These calculated values have been blurred a little, so none is exact

{"formula": "baddeleyite-type HfO2", "case": "pair made of substitutional F on the O site and substitutional C on the O site", "xc": "approximate hybrid DFT (HSE06)", "remark": "C_O–F_O(+7) has rearranged away from the named sites; C_O–F_O(+7) may not be converged; the host may rearrange around C_O(+6); C_O(+6) may not be converged", "association energy (isolated defects minus complex) for (C_O–F_O)⁺⁷ formed from C_O⁺⁶ + F_O⁺¹ [eV]": -1.14}